Calculated results with some random noise added

When the nearest-neighbour configuration of Sr occupying one Hf site and the La-on-Hf substitution in monoclinic HfO2 is calculated with approximate HSE06 (remark: the host may rearrange around La_Hf–Sr_Hf(-1); the host may rearrange around Sr_Hf(0)), the binding energy (positive if they attract) (La_Hf(-1) + Sr_Hf(0) → La_Hf–Sr_Hf(-1)) is 0.71 eV.